Compound, Symmetry, Case, Functional, Remark, Result
BaFe2O(BO3)2, R32, -, ML-r2SCAN+U and HSE06, -, total (electronic + ionic) dielectric constant 7.2
Ca6MgGe2S9, R-3m, interstitial H, "an ML model of the study of a defect (r2SCAN, against HSE06's band edges)", further charges may be stable, defect formation energy at mid-gap under the most favorable growth conditions 1.60 eV